Estimates, from a fitted model

# ML-estimated band gap [eV]; ML-estimated dielectric constant; ML-estimated shear modulus [GPa]; ML-estimated melting temperature T_m [K]
Ge2PdS6, 1.66, 10.3, 18.4, 920
La2P2ClO9, 6.80, 10.0, 39.5, 1600
cubic C0.8N0.2 (Fd-3m, No. 227), 4.24, 4.83, 138, 1600
NaYSiS1.6O2.4, 4.54, 9.8, 32.4, 1400
Cs5H6I3Cl2O14, 4.55, 6.4, 8.1, 570
Pr0.9Gd0.1CrO3, 3.11, 21.5, 104, 2600
KTi1.9Sn0.1F7, 5.38, 8.5, 28.4, 1000
K2V2.75As0.25O8, 1.66, 10.8, 20.0, 990
LiMnSb, 0.81, 17.0, 24.1, 1100
Mg0.35Zn0.65S, 4.07, 7.9, 26.8, 1700
AgSbPbS2.7Se0.3, 1.42, 53, 13.8, 850
HfS1.38Se0.62, 1.64, 25.6, 26.8, 1700
Na6MgBr8, 6.25, 6.4, 10.6, 870
ZnO0.88S0.12, 2.90, 8.6, 41.8, 1900
Cd0.36Zn0.64O, 2.69, 9.4, 34.1, 1800
TiIrSb0.85Bi0.15, 1.77, 23.8, 64, 1900
BaNb0.98Bi0.02O2N, 1.91, 82, 82, 1800
KGeNbS5, 1.79, 18.1, 14.9, 1100
KZn8In5Te3Se13, 1.89, 10.3, 18.0, 1200
PrTaTe4, 0.24, 21.4, 19.5, 1500
GdInB4P6O21, 5.42, 5.8, 36.6, 1300
AgTlSnTe4, 0.35, 21.7, 11.5, 730
Rb2CBr3Cl3, 3.82, 6.3, 4.83, 530
Cs2SnCl5.8Br0.2, 4.46, 6.2, 5.5, 790